Surrogate-model predictions

At the estimated HSE06 hybrid DFT level, Mn on Si's site next to interstitial N in 4H-SiC (space group P63mc) shows a pair binding energy for Mn_Si′ + Nᵢ× → (Mn_Si–Nᵢ)′ (positive = bound) of 1.15 eV.